Q: What does an ML model of a dielectric-dependent hybrid+SOC give for LaScO3/Ba0.5Sr0.5TiO3 on Sr0.5Ca0.5Zr0.75Ti0.25O3(001) (remark: this method failed a lab check)?
A: The valence band step from Ba0.5Sr0.5TiO3 to LaScO3 is -0.35 eV.

Task: estimate the ML-r²SCAN result for amorphous Mg41Ni40Si19 oxide (remark: a learned potential made the glass).
Answer: εs 9.6

Q: What does ML-r²SCAN+rVV10 with HSE06 band edges give for CuAu(101) on MgGa2O4(001) (spinel structure)?
A: The electron injection barrier is 1.86 eV.

Q: What does ML-r²SCAN+rVV10 give for Zr2MnSi4SnSe12 (space group C2)?
A: The estimated VBM–CBM gap is 0.99 eV.